Task: estimate the ML-r2SCAN+rVV10 with HSE06 band edges result for Cmc21 Ca3Ti2O7(110) on C2/c BiVO4(010).
Answer: Ev(Ca3Ti2O7) - Ev(BiVO4) -0.31 eV

Q: What does ML-r2SCAN+rVV10 with HSE06 band edges give for RuSb2(110) (Pnnm) deposited on PbSe(100) (Fm-3m)?
A: The Ev(RuSb2) - Ev(PbSe) is -0.22 eV.

Task: estimate the ML-r2SCAN+rVV10 with HSE06 band edges result for Th2N2Te(101) (I4/mmm) deposited on Cs2PtCl6(110) (Fm-3m), coincidence cell 2.
Answer: Ev(Th2N2Te) - Ev(Cs2PtCl6) 2.71 eV

Q: What does ML-r2SCAN+rVV10 with HSE06 band edges give for Fm-3m ScN(100) on P-3m1 MgCl2(0001)?
A: The Ev(ScN) - Ev(MgCl2) is 5.21 eV.

Q: What does ML-r2SCAN+rVV10 with HSE06 band edges give for Pr2O3(0001) (P-3m1) deposited on Ba3Nb2O8(01-12) (R-3m) (remark: 4f levels left out)?
A: The Ev(Pr2O3) - Ev(Ba3Nb2O8) is 0.98 eV.

Task: estimate the ML-r2SCAN+rVV10 with HSE06 band edges result for CaF2(111) (Fm-3m) deposited on ZrO2(111) (Fm-3m).
Answer: Ev(CaF2) - Ev(ZrO2) -2.67 eV

Task: estimate the ML-r2SCAN+rVV10 with HSE06 band edges result for SeO2(100) (P42/mbc) deposited on GaAs(110) (F-43m).
Answer: Ev(SeO2) - Ev(GaAs) -3.49 eV

Q: What does ML-r2SCAN+rVV10 with HSE06 band edges give for CdTe(110) (F-43m) deposited on Sr3SiO5(101) (P4/ncc)?
A: The Ev(CdTe) - Ev(Sr3SiO5) is 1.56 eV.

Q: What does ML-r2SCAN+rVV10 with HSE06 band edges give for AlP(110) (F-43m) deposited on SiC2N4(100) (Pn-3m)?
A: The Ev(AlP) - Ev(SiC2N4) is 1.26 eV.

Task: estimate the ML-r2SCAN+rVV10 with HSE06 band edges result for P21/c Pb2O3(10-2) on Cmcm MgTi2O5(001).
Answer: Ev(Pb2O3) - Ev(MgTi2O5) 0.65 eV

Q: What does ML-r2SCAN+rVV10 with HSE06 band edges give for ZrSe2(0001) (P-3m1) deposited on RbLuS2(0001) (R-3m)?
A: The Ev(ZrSe2) - Ev(RbLuS2) is -0.38 eV.

Q: What does ML-r2SCAN+rVV10 with HSE06 band edges give for ZnSe2(100) (Pa-3) deposited on SrH2(100) (Pnma)?
A: The Ev(ZnSe2) - Ev(SrH2) is 1.42 eV.

Task: estimate the ML-r2SCAN+rVV10 with HSE06 band edges result for NaBr(100) (Fm-3m) deposited on KI(100) (Fm-3m).
Answer: Ev(NaBr) - Ev(KI) -0.77 eV

Q: What does ML-r2SCAN+rVV10 with HSE06 band edges give for Pm-3m TlBr(110) on P31c Ge3N4(10-10)?
A: The Ev(TlBr) - Ev(Ge3N4) is 0.17 eV.

Q: What does ML-r2SCAN+rVV10 with HSE06 band edges give for Fm-3m CaF2(111) on Amm2 BaTiO3(100)?
A: The Ev(CaF2) - Ev(BaTiO3) is -2.71 eV.

Q: What does ML-r2SCAN+rVV10 with HSE06 band edges give for Fm-3m Rb2PtCl6(111) on R-3m Ba3Nb2O8(0001)?
A: The Ev(Rb2PtCl6) - Ev(Ba3Nb2O8) is -1.34 eV.